Machine-learning estimates, not calculations

Crystal, Space group, Case, Theory, Result
Ge (germanium), -, Li interstitial next to the vanadium interstitial, estimated HSE06, association energy (positive = bound) for Fermi energy at the valence band edge -0.23 eV
C, Fd-3m, S on C's site next to interstitial Be, surrogate HSE06, association energy (positive = bound) for neutral pair from neutral constituents 1.63 eV
bixbyite yttrium sesquioxide, -, Te–vacancy complex (Te_O–Va_O), ML-predicted HSE06, association energy (positive = bound) for Te_O^{0} + Va_O^{2+} → (Te_O–Va_O)^{2+} 1.37 eV
β-trisilicon tetranitride, P6_3/m, Li–Y complex (Li_Si–Y_Si), ML-predicted HSE06, association energy (positive = bound) for Fermi energy at the conduction band edge -1.43 eV
argutite (germanium(IV) oxide), -, Ag–H complex (Ag_Ge–H_i), estimated HSE06, association energy (positive = bound) for Ag_Ge^{3-} + H_i^{+} → (Ag_Ge–H_i)^{2-} 1.8 eV
monoclinic HfO2, P21/c, Sc on Hf's site next to interstitial Na, ML-predicted HSE06, association energy (positive = bound) for Fermi level at the host's own trapped hole's level 0.14 eV
zinc-blende GaSb, F-43m, Sc on Ga's site next to interstitial H, ML-HSE06, association energy (positive = bound) for Sc_Ga^{0} + H_i^{-} → (Sc_Ga–H_i)^{-} 0.27 eV
beta-Ga2O3, C2/m, C on Ga's site next to Ta on Ga's site, ML-estimated HSE06, association energy (positive = bound) for C_Ga^{+} + Ta_Ga^{0} → (C_Ga–Ta_Ga)^{+} 0.71 eV
ZnO (zinc monoxide), -, Be–Mg complex (Be_Zn–Mg_Zn), ML-predicted HSE06, association energy (positive = bound) for Fermi energy at the conduction band edge -0.01 eV
AlN (aluminium nitride), -, Mg–Fe complex (Mg_Al–Fe_i), ML-HSE06, association energy (positive = bound) for Mg_Al^{0} + Fe_i^{2+} → (Mg_Al–Fe_i)^{2+} 1.51 eV
cassiterite (tin(IV) oxide), -, Ti–Cr complex (Ti_Sn–Cr_i), surrogate HSE06, association energy (positive = bound) for Ti_Sn^{0} + Cr_i^{2+} → (Ti_Sn–Cr_i)^{2+} 0.56 eV
HfZrO4, Pc, "Ag on Zr's site next to Sr on Zr's site, an ordered alloy", ML-predicted HSE06, association energy (positive = bound) for neutral pair from neutral constituents 0.97 eV